Surrogate-model predictions

| Compound | Method | Interfacial work of separation [J/m^2] |
|---|---|---|
| tantalum(V) nitride (110) on top of AlGaN$_{2}$ (100) [wurtzite (11-20)] | ML-estimated r2SCAN+rVV10 | 2.01 |
| I4/mmm Ca4P2O(001) on Fdd2 Ba3P4(100) | ML-estimated r2SCAN+rVV10 | 0.79 |